These calculated values have been blurred a little, so none is exact

approximate HSE predicts that Zn on the Ga site adjacent to a Ga-site vacancy (ZnGa–VGa) in InGaZnO4 (IGZO) in #10 (alloy with ordered site occupancy) (remark: the host may rearrange around Zn_Ga–v_Ga(0); the host may rearrange around v_Ga(0); v_Ga can rearrange into a lower defect) has a binding energy (positive if they attract) (between neutral defects) of 1.69 eV. approximate HSE gives H in an interstitial position adjacent to H in an interstitial position (H_{i}–H_{i}) in Si (silicon) a binding energy (positive if they attract) (Fermi level at the conduction band's bottom) of 1.55 eV.